At the ML-r²SCAN level, Mn8OCl4 in P-4m2 (remark: without LO-TO splitting) shows a highest zone-center phonon frequency of 443 cm⁻¹. According to ML-r2SCAN+rVV10, monolayer arsenene on Au(110) has a unrelaxed work of separation of 1.00 J/m². At the ML-r²SCAN level, a crystalline MoTaC2/a-ZrO2 gate stack, with 2 interfacial O atoms per nm² (remark: a learned potential made the glass; this method failed a lab check) shows an effective work function of 4.72 eV. According to ML-HSE, carbon incorporated on the nitrogen sublattice in Ge2ON2 in #36 (remark: further charges may be stable) has a transition level above valence band (0/-1) of 2.50 eV. At the ML-r²SCAN level, ZrCu12Ga3 in #148 shows a plasma frequency of 4.00 eV. According to ML-r²SCAN, the (131) surface of Zr13In3 in Amm2 has a work function of 3.98 eV. At the ML-r²SCAN level, ScHf3N2 in #139 shows a plasma frequency of 3.70 eV. According to ML-r²SCAN, a-SiO2-La2O3-TiO2 (molar ratio 75.9:20.5:3.6) (remark: a learned potential made the glass) has a formation energy of -3.22 eV/atom. According to ML-r2SCAN with HSE06's shift, silicon germanium calcium oxide glass (Si0.57Ge0.25Ca0.18O1.82) (remark: a learned potential made the glass; this method failed a lab check) has an estimated Tauc gap of 5.61 eV. At the ML-HSE06 + SOC level, the In0.125Ga0.875As0.9375Sb0.0625/GaAs0.8125Sb0.1875 heterojunction on GaAs(001) (remark: this method failed a lab check) shows an electron barrier from the first layer into the second of 0.16 eV. At the ML-r2SCAN+rVV10 with HSE06 band edges level, La2O2Se (0001) covered by CaSc2O4 (100) shows a valence offset (film less substrate) of -1.41 eV. According to ML-r²SCAN, K3Sc3Hg2O in #3 has a plasma frequency of 1.77 eV. At the ML-r2SCAN+rVV10 level, single-layer ZrSe3/Tl (0001) shows a unrelaxed work of separation of 0.90 J/m². According to ML-r²SCAN, Eu4OsPd3O10 in P21/c has an estimated band gap of 0.00 eV. According to ML-HSE06 + SOC, the In0.9375Ga0.0625As/Cd0.6875Mg0.3125Se0.875Te0.125 heterojunction on InAs(001) (remark: this method failed a lab check) has a hole barrier from the first layer into the second of 0.82 eV. At the ML-r2SCAN+U level, the (10-10) surface of Sn4Nb2O9 in P-3c1 shows an ionization potential of 5.23 eV.